Throughout this document, values are a machine-learned model's estimates of what the named functional would produce, not calculations or measurements. Some random noise has been added.

Using surrogate r2SCAN+rVV10, we find that the work of separation for an interface holding 1/2 ML of sulfur between CuPd(110) and PtCoO2(01-12) (remark: this method has passed no lab check, and failed one on pairs that react) is about 1.1 J m-2.
For CoAl(110) in contact with LiAlO2(100) across an interface containing an amount of hydrogen equivalent to 0.39 ML (remark: not checked against measurements), we find the surrogate r2SCAN relaxed film-substrate work of separation to be 0.2 J m-2.
For YF3(010) covered first with titanium at 9.0 atoms per nm² and then with TiAl(101) (remark: this method failed a lab check: a work of adhesion's change between two substrates), we find the surrogate r2SCAN+rVV10 separation energy per unit area (after relaxation, impurity kept on the side that minimizes the energy) to be 0.8 J m-2.
The short answer is that the surrogate r2SCAN+rVV10 relaxed interfacial work of separation for Sn(100) in contact with WSi2(001) across an interface containing nitrogen at 5.8 atoms per nm² (remark: this method has passed no lab check, and failed one on pairs that react) is 1.5 J m-2.
We report the surrogate r2SCAN+rVV10 work of separation after relaxation for Ni(111) on Hf-terminated SrHfO3(101) with 1.1e15 zirconium atoms per square centimetre trapped beneath the film (remark: this method failed a lab check: a work of adhesion's change between two substrates) as about 1.9 J m-2.
The short answer is that the surrogate r2SCAN+rVV10 interfacial work of separation for TiN(001) in contact with MgO(110) across an interface containing silicon at a coverage of 1/3 ML (remark: this method failed a lab check: a work of adhesion's change between two substrates) is about 1.31 J m-2.
We consider the Cd(0001)/B-terminated Mo2B(001) boundary decorated with a sheet density of 1.1e15 carbon atoms per cm² (remark: this method has passed no lab check, and failed one on pairs that react), for which the surrogate r2SCAN+rVV10 relaxed work of separation (impurity left on the energetically preferred surface) is 0.8 J m-2.
